Machine-learning estimates, not calculations

Task: estimate the ML-r2SCAN+rVV10 result for the NiB(111)/Mo2N(100) interface.
Answer: work of separation 3.51 J/m²